{"compound": "La4TiS4O4", "space_group": "Pmn21, #31", "method": "ML-r2SCAN+rVV10", "mean electron mass [m_e]": 2.0}
{"compound": "In0.625Ga0.375As0.75Sb0.25–In0.5625Al0.4375As0.1875Sb0.8125 heterointerface, pseudomorphic on In0.4375Ga0.5625As(001)", "method": "ML-HSE06 + spin-orbit coupling", "remark": "this method failed a lab check", "hole barrier from the first layer into the second [eV]": -0.3}